Estimates for ideal, clean interfaces

Ta2O5(100) (C2/c) covered by Nb2B3(010) (Cmcm)
functional: ML-r²SCAN+rVV10
remark: this method failed a lab check: work of separation
ideal work of separation: 2.4 J/m²

Sn(100) (I4_1/amd) covered by CoGa(110) (Pm-3m)
functional: ML-r²SCAN+rVV10
ideal work of separation: 1.8 J/m²

SrTiO3(110) (Pm-3m) covered by HgPo(110) (Fm-3m)
functional: ML-r²SCAN+rVV10
remark: this method failed a lab check: work of separation
ideal work of separation: 0.5 J/m²

PrMg2(111) (Fd-3m) covered by Hf2Si(211) (I4/mcm)
functional: ML-r²SCAN+rVV10
ideal work of separation: 2.3 J/m²

Tc(10-11) (P6_3/mmc) covered by W5Si3(100) (I4/mcm)
functional: ML-r²SCAN+rVV10
ideal work of separation: 4.3 J/m²

La4Ti3O12(10-14) (R-3) covered by Hf3Te2(001) (I4/mmm)
functional: ML-r²SCAN+rVV10
remark: this method failed a lab check: work of separation
ideal work of separation: 0.4 J/m²

MnTe(0001) (P6_3/mmc) covered by BaCu2Se2(101) (Pnma)
functional: ML-r²SCAN+rVV10
ideal work of separation: 1.2 J/m²

SrMg2N2(0001) (P-3m1) covered by WTe2(001) (Pmn2_1)
functional: ML-r²SCAN+rVV10
remark: this method failed a lab check: work of separation
ideal work of separation: 0.6 J/m²

SbI3(0001) (R-3) covered by Pt2Si3(0001) (P6_3/mmc)
functional: ML-r²SCAN+rVV10
remark: this method failed a lab check: work of separation
ideal work of separation: 0.4 J/m²

PbSb2O6(10-11) (P-31m) covered by ZrTe(10-11) (P-6m2)
functional: ML-r²SCAN+rVV10
remark: this method failed a lab check: work of separation
ideal work of separation: 3.4 J/m²

LaInO3(001) (Pnma) covered by LiI(110) (Fm-3m)
functional: ML-r²SCAN+rVV10
ideal work of separation: 1.2 J/m²

P-62m Pd2Si(0001) on P63/mmc Nb2GaC(0001)
functional: ML-r²SCAN+rVV10
ideal work of separation: 4.6 J/m²

Ba3W2O9(01-12) (R-3c) covered by Cs2ZrCl6(110) (Fm-3m)
functional: ML-r²SCAN+rVV10
ideal work of separation: 0.2 J/m²

YSi2(10-11) (P6/mmm) covered by Cu3Ge(001) (Pmmn)
functional: ML-r²SCAN+rVV10
ideal work of separation: 2.1 J/m²

Cu3Au(100) (Pm-3m) covered by ZrSi2(001) (Cmcm)
functional: ML-r²SCAN+rVV10
ideal work of separation: 3.1 J/m²

Ru7B3(10-10) (P6_3mc) covered by LaZn5(11-21) (P6/mmm)
functional: ML-r²SCAN+rVV10
ideal work of separation: 3.7 J/m²

Ag(110) (Fm-3m) covered by TbHg(100) (Pm-3m)
functional: ML-r²SCAN+rVV10
ideal work of separation: 2.3 J/m²

Al2O3(100) (C2/m) covered by Ta2Ni(110) (I4/mcm)
functional: ML-r²SCAN+rVV10
remark: this method failed a lab check: work of separation
ideal work of separation: 1.3 J/m²

P4/mmm MnIr(112) on Pm-3m TiIr3(100)
functional: ML-r²SCAN+rVV10
ideal work of separation: 4.9 J/m²

ZnTiO3(0001) (R-3) covered by HfSi2(010) (Cmcm)
functional: ML-r²SCAN+rVV10
remark: this method failed a lab check: work of separation
ideal work of separation: 1.8 J/m²

SrMg2N2(0001) (P-3m1) covered by AcH2(111) (Fm-3m)
functional: ML-r²SCAN+rVV10
remark: this method failed a lab check: work of separation
ideal work of separation: 0.8 J/m²

Sr-ended orthorhombic perovskite-type SrHfO3(010) with a Ni(111) overlayer
functional: ML-r²SCAN+rVV10
remark: this method failed a lab check: a work of adhesion's change between two substrates
ideal work of separation: 1.3 J/m²

YOF(0001) (R-3m) covered by Zr2Se(010) (Pnnm)
functional: ML-r²SCAN+rVV10
remark: this method failed a lab check: work of separation
ideal work of separation: 0.9 J/m²

Im-3m Ta(100) on Fm-3m KBr(100)
functional: ML-r²SCAN+rVV10
remark: this method failed a lab check: work of separation
ideal work of separation: 0.5 J/m²